Y8Mo2C7Se3 (P4/mnc, #128) by ML-r2SCAN => daylight through a 10 nm film 42 %
WRuB3 (Cmcm) by ML-r2SCAN => states at the Fermi level 0.25 per eV per atom
AuBiO3 (Pccn, #56) by ML-r2SCANh => estimated band gap with spin-orbit coupling 1.8 eV
AlBi3Se3S3 (Cmc21, #36) by ML-r2SCAN and r2SCAN+rVV10 => ionic permittivity 49
ScIrCuGa (F-43m, #216) by ML-r2SCAN => spin polarisation of current 9 %
Sm3SbO7 (Cmcm, #63) by ML-r2SCAN shifted to the HSE06 gap => direct absorption at 589 nm 0 per μm
PtCu (P63/mmc, #194) by ML-r2SCAN => elastic constant (C13) 144 GPa
Ho7ScO12 (C2/c, #15), (110) surface plane, from the bulk band edges by ML-HSE06 (remark: 4f levels left out) => electron affinity 0.4 eV